# Machine-learning estimates for known or invented materials (not first-principles results)

Q: What does ML-r2SCAN+rVV10 give for amorphous TeO$_2$-Na$_2$O (molar ratio 86.4:13.6) (remark: a learned potential made the glass)?
A: The density is 5.18 g/cm³.